# Surrogate-model predictions for materials that may not exist

Formula; Symmetry; Method; Result
NaEuP₃O₉; P-1; ML-DFT-r2SCAN; mean linear CTE at room temperature 15.1 10⁻⁶/K
IrMoO₅; P2₁/c; ML-DFT-r2SCAN; mean linear CTE at room temperature 5.6 10⁻⁶/K
LaRh₂B₂; I4/mmm; ML-DFT-r2SCAN; mean linear CTE at room temperature 7.7 10⁻⁶/K
CrMn₃As₄; P2/m; ML-r²SCAN, quasi-harmonic to first order; mean linear thermal expansion coefficient at room temperature from r2SCAN 15.1 10⁻⁶/K